Estimates, from a fitted model

For each compound: ML-estimated Debye characteristic temperature [K]; ML-estimated bulk modulus [GPa]
LaSr0.8Ba0.2NiO4: 388 130
LiIO2: 242 37
Hf0.3Zr0.7N0.935: 509 240
Ga6Dy2SrBa8O21: 350 90
YVFe9Ge4: 414 150
LaSiSb: 296 72
LuB6: 595 170
Pb3Ga: 112 42
BaNdGe0.1Sn1.9S6: 259 52
ScOs1.94W0.06: 318 250
NbIn: 299 130
SrAs2OsPd: 214 71
AlTi5Ge2: 467 130
ordered Cs1.5K0.5S: 135 16
Zr0.3Hf0.7As1.58Se0.39: 323 120
Nb2BaP12: 362 50